Approximate values from a learned model:

## In<sub>0.1875</sub>Ga<sub>0.8125</sub>P/In<sub>0.25</sub>Al<sub>0.25</sub>Ga<sub>0.5</sub>As<sub>0.6875</sub>Sb<sub>0.3125</sub> interface, strained to InP (110)
ML-HSE06 + SOC results
predicted band gap E<sub>g</sub> of In<sub>0.25</sub>Al<sub>0.25</sub>Ga<sub>0.5</sub>As<sub>0.6875</sub>Sb<sub>0.3125</sub>: 0.91 eV

## In<sub>0.125</sub>Al<sub>0.625</sub>Ga<sub>0.25</sub>N/Al<sub>0.0625</sub>Ga<sub>0.9375</sub>N interface, strained to GaN (0001)
ML-HSE06 + SOC results
predicted band gap E<sub>g</sub> of Al<sub>0.0625</sub>Ga<sub>0.9375</sub>N: 3.38 eV